Rough figures, taken from calculations and perturbed at random

{"formula": "α-Al2O3", "case": "vacancy left by a missing O atom in the first coordination shell of a single F atom replacing O", "xc": "approximate HSE06", "binding energy (positive if they attract) (F_O(+1) + v_O(0) → F_O–v_O(+1)) [eV]": -0.04}
{"formula": "4H-SiC", "case": "carbon atom at an interstitial site", "xc": "approximate HSE06", "ε(+2/+1) measured down from the conduction band edge [eV]": 2.44}
{"formula": "baddeleyite (ZrO2)", "case": "Ti_Zr-O_i complex", "xc": "approximate HSE06", "neutral binding energy [eV]": 0.33}
{"formula": "Ga2O3", "sg": "C2/m", "case": "Ca migration by the vacancy mechanism, β-phase, on Ga's site, paired with a vacancy of Ga, charge -4", "xc": "approximate HSE06", "remark": "The guest and the vacancy have formal charges of one sign, so they may repel, and be kept together only by the definition; In r2SCAN a form with the empty site further from the guest, or the host further rearranged, lies up to 0.5 eV below the lowest compact form; The r2SCAN search in 90 sites also met a path whose top is at only about 1.8 eV", "activation energy for migration (along [0 1 0]) [eV]": 2.41}
{"formula": "monoclinic HfO2", "case": "Lu on the Hf sublattice directly beside one Li atom in an interstitial position", "xc": "approximate HSE06", "remark": "some electrons of Lu_Hf–Li_i(-2) may be the host's own; some electrons of Li_i(-1) may be the host's own", "binding energy (positive if they attract) (Fermi level at the conduction band's bottom) [eV]": 0.02}
{"formula": "rutile TiO2", "case": "Mg on interstitial sites in charge state +2", "xc": "approximate r2SCAN", "hopping barrier for long-range diffusion (along [0 0 1]) [eV]": 0.1}
{"formula": "GeO2", "sg": "P42/mnm", "case": "Ag_int in the +2 charge state, rutile, unpaired electrons: 1", "xc": "approximate r2SCAN", "kinetic barrier to long-range diffusion (along [0 0 1]) [eV]": 0.09}
{"formula": "bcc Mo", "case": "Zn_Mo + V_Mo complex", "xc": "approximate r2SCAN", "migration barrier (in all three dimensions) [eV]": 1.37}
{"formula": "InGaZnO4", "sg": "P2/m", "case": "complex of a V_O vacancy and a vacant Zn site, an ordered alloy", "xc": "approximate HSE06", "remark": "at or just beyond a band edge in HSE06", "transition level above valence band (0/-2) [eV]": 3.32}
{"formula": "α-quartz SiO2", "case": "diffusing Ag interstitials with charge 0, unpaired electrons: 1", "xc": "approximate r2SCAN", "remark": "The lowest form's or the saddle's largest moves, in the smaller cell and then in HSE06, add up to over 0.8 Å, so HSE06's value is less sure", "migration barrier (along [0 0 1]) [eV]": 0.33}
{"formula": "Hf0.5Zr0.5O2 in hafnia's polar orthorhombic form, with Hf and Zr in alternate (001) planes", "case": "Al occupying one Hf site adjacent to a single La atom replacing Hf", "xc": "approximate HSE06", "remark": "the host may rearrange around Al_Hf–La_Hf(0)", "binding energy (positive if they attract) (between neutral defects) [eV]": 2.27}
{"formula": "wurtzite AlN", "case": "Ge_Al-Zr_Al complex", "xc": "approximate HSE06", "binding energy of the 0 complex [eV]": 1.07}
{"formula": "wurtzite GaN", "sg": "P63mc", "case": "P_N substitution next to a V_N vacancy", "xc": "approximate HSE06", "transition level for +3/+1 relative to the VBM [eV]": -0.06}
{"formula": "bulk 2H-WSe2", "case": "N on the Se sublattice and a single N atom replacing Se side by side", "xc": "approximate HSE06", "neutral-state association energy [eV]": 0.53}
{"formula": "tetragonal SrTiO3", "sg": "I4/mcm", "case": "vacancy of O next to a vacancy of Sr", "xc": "approximate HSE06", "remark": "sensitive to the host's soft mode; the perfect host can distort, which the reference lacks; the host may rearrange around v_O–v_Sr(+2)", "transition level above valence band (+2/0) [eV]": 0.24}
{"formula": "silicon", "case": "Ag in interstitial configuration with charge +1", "xc": "approximate HSE06", "energy barrier for diffusion (excluding formation) (in all three dimensions) [eV]": 0.06}
{"formula": "zinc-blende AlAs", "case": "nearest-neighbor pair of substitutional Te on the As sublattice and O replacing an As atom", "xc": "approximate HSE06", "remark": "the host may rearrange around O_As–Te_As(0)", "binding energy of the complex formed via O_As(-1) + Te_As(+1) → O_As–Te_As(0) [eV]": 0.62}
{"formula": "Si3N4", "sg": "P63/m", "case": "Ga interstitial [+1], β-phase", "xc": "approximate HSE06", "migration barrier (along [0 0 1]) [eV]": 0.27}
{"formula": "zinc-blende GaSb", "sg": "F-43m", "case": "complex of H at an interstitial site and a vacant Sb site at nearest-neighbour separation", "xc": "approximate HSE06", "remark": "v_Sb–H_i can rearrange into a lower defect; v_Sb(-1) can rearrange into a lower defect; v_Sb can rearrange into a lower defect", "binding energy of the 0 complex [eV]": 1.33}
{"formula": "zinc-blende InP", "case": "Be on the In site paired with O replacing a P atom", "xc": "approximate HSE06", "binding energy evaluated at mid-gap [eV]": 0.8}
{"formula": "zinc-blende GaAs", "case": "O-on-As substitution paired with a vacancy left by a missing Ga atom at nearest-neighbour distance", "xc": "approximate HSE06", "-1/-2 charge-state transition energy above the VBM [eV]": 0.48}